Values estimated by a neural network for known or invented materials (not calculations):

With ML-r2SCAN meta-GGA, we obtain for the (001) surface of Y2IrO6 in P21/c an estimated energy gap at the surface of 0.37 eV. With ML-r2SCAN meta-GGA, we obtain for Lu2ScGaC2 in R-3m a magnetic moment per atom of 0.001 μ_B/atom.